# Neural-network predictions

Q: What does ML-DD-RSH-CAM give for As vacancy in MgGa2SiAs4 (I-42m) (remark: further charges may be stable)?
A: The transition level above valence band (+1/0) is 1.0 eV.

Q: What does ML-HSE06 give for v(Sb) in CdGa4Sb4Te (R3m) (remark: further charges may be stable)?
A: The transition level above valence band (+1/0) is 0.1 eV.

Task: estimate the ML-HSE06 result for v(H) in C6H4ClIO (P2_1/c) (remark: further charges may be stable).
Answer: transition level above valence band (+1/0) 1.4 eV

Task: estimate the ML-HSE06 result for As vacancy in K5As3O10 (P212121) (remark: further charges may be stable).
Answer: transition level above valence band (+1/0) 2.2 eV

Task: estimate the ML-DD-RSH-CAM result for Te(B) in ErMoB4 (Pbam) (remark: further charges may be stable; 4f levels left out).
Answer: transition level above valence band (+1/0) 0.6 eV

Q: What does ML-r2SCAN with HSE06 band edges give for Al(Zn) in ordered Mg0.25Zn0.75Se (I-42m) (remark: further charges may be stable)?
A: The transition level above valence band (+1/0) is 2.7 eV.

Q: What does ML-HSE06 give for Li(i) in LiBe2AlS4 (Pmn2_1) (remark: further charges may be stable)?
A: The transition level above valence band (+1/0) is 4.3 eV.

Task: estimate the ML-HSE06 result for interstitial Tc in LiBa2TcN4 (P21/m) (remark: further charges may be stable).
Answer: transition level above valence band (+1/0) 1.9 eV

Task: estimate the ML-DD-RSH-CAM result for Mo(V) in CaV2O6 (C2/m) (remark: further charges may be stable).
Answer: transition level above valence band (+1/0) 4.0 eV

Task: estimate the ML-r2SCAN with HSE06 band edges result for Nb(Ti) in MgTi2O2(PO4)2 (P2_1/c) (remark: further charges may be stable).
Answer: transition level above valence band (+1/0) 3.9 eV

Q: What does ML-HSE06 give for N(Al) in ordered In0.75Al0.25N (P-43m) (remark: further charges may be stable)?
A: The transition level above valence band (+1/0) is 1.5 eV.

Q: What does ML-r2SCAN with HSE06 band edges give for Cr on Mg's site in MgSnN2 (Pna21) (remark: further charges may be stable)?
A: The transition level above valence band (+1/0) is 2.2 eV.

Q: What does ML-r2SCAN+rVV10 with HSE06 band edges give for Sr(i) in Y4Zr3TeO15 (P3m1) (remark: further charges may be stable)?
A: The transition level above valence band (+1/0) is 3.2 eV.

Task: estimate the ML-r2SCAN with HSE06 band edges result for Ca(Ag) in Ag3Cu3P2S8 (P1) (remark: further charges may be stable).
Answer: transition level above valence band (+1/0) 2.1 eV

Task: estimate the ML-r2SCAN with HSE06 band edges result for F(O) in Y6WO12 (R-3) (remark: further charges may be stable).
Answer: transition level above valence band (+1/0) 3.6 eV

Task: estimate the ML-r2SCAN with HSE06 band edges result for v(Zn) in Ca3ZnO4 (Cm) (remark: further charges may be stable).
Answer: transition level above valence band (+1/0) 0.9 eV

Task: estimate the ML-r2SCAN with HSE06 band edges result for N on O's site in YAsO4 (I41/amd) (remark: further charges may be stable).
Answer: transition level above valence band (+1/0) 1.5 eV

Q: What does ML-r2SCAN with HSE06 band edges give for N(O) in PaTa2B3O12 (P-62c) (remark: further charges may be stable)?
A: The transition level above valence band (+1/0) is 1.0 eV.

Task: estimate the ML-HSE06 result for Sb(Ge) in ordered Cd0.5Mg0.5GeP2 (I-4) (remark: further charges may be stable).
Answer: transition level above valence band (+1/0) 1.7 eV

Q: What does ML-r2SCAN+rVV10 with HSE06 band edges give for Te(i) in Zn6Cd9Te5Se6S4 (P2_1/c) (remark: further charges may be stable)?
A: The transition level above valence band (+1/0) is 0.3 eV.

Task: estimate the ML-HSE06 result for Sn(S) in K2Sn2S5 (C2/c) (remark: further charges may be stable).
Answer: transition level above valence band (+1/0) 1.5 eV

Q: What does ML-DD-RSH-CAM give for Cl(S) in P2S3 (P-1) (remark: further charges may be stable)?
A: The transition level above valence band (+1/0) is 1.6 eV.

Q: What does ML-HSE06 give for Au(Na) in NaCd2AuS4 (Cmmm) (remark: further charges may be stable)?
A: The transition level above valence band (+1/0) is 0.6 eV.

Task: estimate the ML-HSE06 result for v(O) in melilite-type Ba2MgGe2O7 (remark: further charges may be stable).
Answer: transition level above valence band (+1/0) 2.0 eV